ML estimates for known or invented materials (not first-principles results)

When Rb8RhO6 in R-3 is calculated with ML-r2SCAN shifted to the HSE06 gap, the estimated onset above band gap is 0.044 eV.